formula & method & remark & unrelaxed work of separation [J m⁻²] \\
\hline
interface between SbPd and HfO2 & ML-r²SCAN & a learned potential made the glass & 0.24 \\